Estimates for ideal, clean interfaces

estimated r2SCAN+rVV10 gives Pa-3 MgSe2(110) with a Pm-3m Fe4N(110) overlayer (remark: this method failed a lab check: work of separation) a work of separation of 2.79 J/m².
estimated r2SCAN+rVV10 predicts that Pm-3m ScRh3(111) with an I4/mmm TiAl3(101) overlayer has a work of separation of 4.2 J/m².
estimated r2SCAN+rVV10 predicts that P63/mmc K3As(0001) with a Fm-3m Co2MnSi(211) overlayer (remark: this method failed a lab check: work of separation) has a work of separation of 0.9 J/m².
estimated r2SCAN+rVV10 gives P63/mmc TlInS2(0001) with a P6322 Ni3N(0001) overlayer (remark: this method failed a lab check: work of separation) a work of separation of 1.01 J/m².
estimated r2SCAN+rVV10 predicts that Fm-3m Ac(111) on Pm-3n Mo3Si(111) has a work of separation of 3.08 J/m².
estimated r2SCAN+rVV10 gives Fm-3m Ni(100) with a P-31c Ti3O(10-10) overlayer a work of separation of 4.77 J/m².
estimated r2SCAN+rVV10 predicts that F-43m GaP(100) with a C2/m Gd3BiO3(100) overlayer has a work of separation of 1.11 J/m².
estimated r2SCAN+rVV10 gives R-3m LiRhO2(0001) with a Fd-3m LuIr2(100) overlayer (remark: this method failed a lab check: work of separation) a work of separation of 2.18 J/m².
estimated r2SCAN+rVV10 gives P63/mmc Nb2GaC(10-10) with a P-6m2 NbN(10-12) overlayer a work of separation of 2.51 J/m².
estimated r2SCAN+rVV10 predicts that Pnma NiGe(011) with a C2/m TaSb2(001) overlayer has a work of separation of 2.66 J/m².
estimated r2SCAN+rVV10 gives I-42m Cu2CdGeSe4(001) on Cmcm Sr3Sn2O7(100) a work of separation of 0.71 J/m².
estimated r2SCAN+rVV10 predicts that Pm-3m KMgF3(100) with a P42/m La2Pd2O5(100) overlayer has a work of separation of 0.68 J/m².
estimated r2SCAN+rVV10 gives P-6m2 WN(10-10) with a P4/mbm V3B2(110) overlayer a work of separation of 4.48 J/m².
estimated r2SCAN+rVV10 gives I4/mcm RbN3(001) with an I-4 ZnIn2Te4(001) overlayer a work of separation of 0.44 J/m².
estimated r2SCAN+rVV10 gives F-43m ZnTe(111)B on P63mc CdS(0001)A a work of separation of 1.55 J/m².
estimated r2SCAN+rVV10 predicts that Cmcm Sr3Sn2O7(100) with a P4/mmm Ba2Nb5O9(001) overlayer (remark: this method failed a lab check: work of separation) has a work of separation of 2.42 J/m².